Properties predicted by machine learning

With ML-r²SCAN+rVV10 with HSE06 band edges, we obtain for Zn (0001) on CdF₂ (111) an electron barrier of 0.3 eV.
With ML-r²SCAN+rVV10 with HSE06 band edges, we obtain for Sb (0001) on LaInO₃ (100) an electron barrier of 1.5 eV.